Estimates, from a fitted model

Columns: ML-estimated enthalpy of formation [eV/atom]; ML-estimated bulk modulus [GPa]
Ti₅As₃ -0.97 130
BiAg₃ 0.03 77
HoTb₂I₆Cl₃ -1.92 18
Rb3BeH5 -0.31 13
BaSm₂O₄ -3.56 110
Ru₂Tm -0.34 180
B2 AgLu -0.28 80
PrAgF₄ -3.25 77
CsAsO₃ -1.79 22
Na₃GaF₆ (sodium hexafluorogallate) -3.06 48
P-3m1 Sb2Cl3 -0.72 18
Hg₃TlSb₂Cl₃ -0.56 27
FeBa₂SO₆ -2.48 79
LaO₂ -3.27 150
InCl₃ (indium(III) chloride) -1.40 13
Na₃BAs₂ -0.35 21
Ta3AlO9 -3.13 200
CdHf₃ (Fm-3m, cubic) -0.12 110
TbTlF₄ -3.46 58
SbF₅ (antimony pentafluoride) -2.26 14
Te₆I₂O₁₁ -1.00 37
Cu₃SbC₄ 0.52 54
Ti₃.₇Zr₁.₃Sn₃ -0.55 110
Ti₁₁Li₆SrO₂₆ -3.13 140